Surrogate-model predictions

F-43m GaAs(110) on F-43m AgI(110) was studied in ML-predicted r2SCAN+rVV10, where its work of separation equals 0.4 J/m². Within ML-predicted r2SCAN+rVV10, a Pt2Si (112)/Zr2InN (0001) junction is found to have a work of separation of 4.5 J/m². a Re (10-10)/ZrB12 (100) junction was studied in ML-predicted r2SCAN+rVV10, where its work of separation equals 4.9 J/m². Within ML-predicted r2SCAN+rVV10, a ZrN (100)/PdGe (111) junction is found to have a work of separation of 2 J/m². Within ML-predicted r2SCAN+rVV10, a Sb (0001)/NaInS2 (10-14) junction (remark: this method failed a lab check: work of separation) is found to have a work of separation of 0.3 J/m². Within ML-predicted r2SCAN+rVV10, F-43m BeTe(111)B on R-3m KTbS2(0001) is found to have a work of separation of 0.5 J/m². a cubic CdSe (110)/KLaO2 (10-14) junction was studied in ML-predicted r2SCAN+rVV10, where its work of separation equals 0.5 J/m². Within ML-predicted r2SCAN+rVV10, a LaPt2 (100)/CrSb (10-10) junction is found to have a work of separation of 2.1 J/m². a NbB (111)/Co2Si (101) junction was studied in ML-predicted r2SCAN+rVV10, where its work of separation equals 5.4 J/m². Within ML-predicted r2SCAN+rVV10, a Nb2B3 (010)/Ta2O5 (111) junction (remark: this method failed a lab check: work of separation) is found to have a work of separation of 2.8 J/m². an Au (100)/YZn (110) junction was studied in ML-predicted r2SCAN+rVV10, where its work of separation equals 3.3 J/m². Within ML-predicted r2SCAN+rVV10, a TaB2 (0001)/hexagonal BN (0001) junction (remark: this method failed a lab check: work of separation) is found to have a work of separation of 0.5 J/m². Cmcm CaAg(001) on Pm-3m BaSnO3(110) was studied in ML-predicted r2SCAN+rVV10 (remark: this method failed a lab check: work of separation), where its work of separation equals 2.1 J/m². Within ML-predicted r2SCAN+rVV10, a Bi4Se3 (0001)/ZrTe (11-20) junction is found to have a work of separation of 1 J/m². Within ML-predicted r2SCAN+rVV10, I4/mmm MoSi2(001) on R-3 ZnPdF6(12-32) (remark: this method failed a lab check: work of separation) is found to have a work of separation of 4.4 J/m². Within ML-predicted r2SCAN+rVV10, a Fe2B (211)/Li2O (111) junction (remark: this method failed a lab check: work of separation) is found to have a work of separation of 0.9 J/m². Within ML-predicted r2SCAN+rVV10, a Ca3Ti2O7 (100)/Rb2S (110) junction is found to have a work of separation of 0.4 J/m². Within ML-predicted r2SCAN+rVV10, a Cu (100)/Cs (100) junction is found to have a work of separation of 0.8 J/m². Within ML-predicted r2SCAN+rVV10, a Nb3Te4 (10-10)/CaTiO3 (010) junction (remark: this method failed a lab check: work of separation) is found to have a work of separation of 1 J/m². Within ML-predicted r2SCAN+rVV10, a cubic TaN (100)/Zr2Si (211) junction is found to have a work of separation of 2.9 J/m². a RbHoO2 (10-14)/LaCuOSe (101) junction was studied in ML-predicted r2SCAN+rVV10, where its work of separation equals 0.9 J/m². a cubic PbTiO3 (110)/Sr2NBr (10-14) junction was studied in ML-predicted r2SCAN+rVV10, where its work of separation equals 1.1 J/m². P21/c La2SiO5(100) on I41/a SrZnF4(112) was studied in ML-predicted r2SCAN+rVV10, where its work of separation equals 1.4 J/m². Within ML-predicted r2SCAN+rVV10, P63/mmc Re(0001) on P21/c MoO2(10-1) is found to have a work of separation of 3.3 J/m². P4/mmm TiAl(001) on P42/nmc HfO2(001) was studied in ML-predicted r2SCAN+rVV10 (remark: this method failed a lab check: work of separation), where its work of separation equals 2.6 J/m². Within ML-predicted r2SCAN+rVV10, a VB (010)/TlBiS2 (10-11) junction (remark: this method failed a lab check: work of separation) is found to have a work of separation of 2.3 J/m². Within ML-predicted r2SCAN+rVV10, a TiNiSn (110)/K2Pt (110) junction is found to have a work of separation of 1.7 J/m². Within ML-predicted r2SCAN+rVV10, a CuInSe2 (101)/ZrCl2 (0001) junction is found to have a work of separation of 0.2 J/m². Within ML-predicted r2SCAN+rVV10, a Pt (110)/LiZnP (110) junction (remark: this method failed a lab check: work of separation) is found to have a work of separation of 3.2 J/m². Within ML-predicted r2SCAN+rVV10, Au(111) on Nb2C(01−12) (anti-CdI2 structure) (remark: this method has passed no lab check, and failed one on pairs that react) is found to have a work of separation of 3.3 J/m². a PdCoO2 (01-12)/RuO2 (100) junction was studied in ML-predicted r2SCAN+rVV10, where its work of separation equals 1.7 J/m². Fm-3m YP(100) on R-3m RbTbS2(10-11) was studied in ML-predicted r2SCAN+rVV10 (remark: this method failed a lab check: work of separation), where its work of separation equals 0.4 J/m².